Predictions of a model fitted to DFT for real and hypothetical materials (not simulated directly):

With ML-DFT-r2SCAN, we obtain for Zn2In3Ga4 (P-1) a shear modulus of 11.1 GPa.
Calculations on Sc8CP3Se4 (R-3m) with ML-DFT-r2SCAN yield a shear modulus of 70 GPa.
With ML-DFT-r2SCAN, we obtain for LaSc₃Al₈ (R3m) a shear modulus of 67 GPa.
With ML-r²SCAN+rVV10, we obtain for nickel dinitrate (Pa3̄) a shear modulus of 18.2 GPa.